* BaNi2(PO4)2 (C222_1, orthorhombic): ML-r2SCAN+U shifted to the HSE06 gap predicted onset energy in excess of the band gap E_g 0.084 eV
* As2CuBi (Fm-3m): ML-r²SCAN cohesive energy including spin-orbit coupling 2.69 eV/atom
* Ca2CoZn4 (I4/mmm, tetragonal): ML-r²SCAN lowest plasma frequency ω_p 2.23 eV
* ScMg3Pt4 (Pmma, orthorhombic): ML-r²SCAN lowest plasma frequency ω_p 4.88 eV
* Mo4IrB4 (C2/m, monoclinic): ML-r²SCAN spin polarization ratio at the Fermi energy (absolute value) 1.8 %
* Sr2ZnO3 (Imm2), (100) surface, from the bulk band edges: ML-HSE electron affinity χ 1.28 eV
* Sr2ScInTe5 (Cmc2_1, orthorhombic): ML-r2SCAN+rVV10 energy difference between the first and second conduction bands 0.07 eV
* ErNi2Si2 (I4/mmm, tetragonal): ML-r²SCAN minimum principal-axis bare plasma energy ħω_p,min 4.62 eV